Neural-network predictions for known or invented materials (not calculations)

Crystal, Symmetry, Theory, Result
hexagonal Hf5Ge3O, P6_3/mcm, ML-DFT (r2SCAN), vibrational free energy (298 K) -19 meV/atom
orthorhombic Mn5BiMo10O48, Cmmm, ML-r2SCAN+U, lead of parallel spins over the best other order -3 meV per magnetic atom